This document contains no calculations or measurements, only machine-learned estimates of what each named method would give. Some random noise has been added.

Going by ML-estimated r2SCAN, the relaxed separation energy per unit area for the Os(0001)/CaF2(111) (fluorite structure) interface with N at 3.4 atoms per nm² (remark: not checked against measurements) should be 0.32 J/m2.
The ML-estimated r2SCAN+rVV10 number for the relaxed film-substrate work of separation of the Tl(0001)/W2C(111) (ζ-Fe2N structure) interface with 3.4 C atoms per square nanometre (remark: this method has passed no lab check, and failed one on pairs that react) is about 1.5 J/m2.
For the interface between Ir(111) and B-type pentoxide-type Ta2O5(111) containing 2.0e14 atoms/cm² of Si (remark: this method failed a lab check: a work of adhesion's change between two substrates), the ML-estimated r2SCAN+rVV10 work of separation is about 1.2 J/m2.
In ML-estimated HSE06, the binding energy (cost of moving the two defects far apart, all species neutral) associated with the nearest-neighbour pair of one W atom in an interstitial position and the Ta_i defect in ZnSe (F-43m) is about 2.41 eV.
The ML-estimated r2SCAN+rVV10 data give the interfacial work of separation for Nb(110) in contact with Si-ended La2SiO5(010) (X1 oxyorthosilicate structure) across an interface containing Cl at a coverage of 1/4 ML (remark: this method failed a lab check: a work of adhesion's change between two substrates) as about 0.5 J/m2.
The table lists the ML-estimated HSE06 binding energy for one W atom in place of a host Ge atom as a nearest neighbour of an extra Zr atom between lattice sites in Ge (Fd-3m) (remark: all defects neutral) as 2.09 eV.
If you need the interfacial segregation energy for the N_i defect sitting between the Ta film and the Ge(111) surface (remark: an idealized interface), ML-estimated r2SCAN gives -5.0 eV.
The relaxed work of separation for K(110) bonded to LaAlO3(11-20) (rhombohedral perovskite structure) with 8.2 O atoms per square nanometre in between (remark: this method failed a lab check: a work of adhesion's change between two substrates), according to ML-estimated r2SCAN+rVV10, is 0.9 J/m².
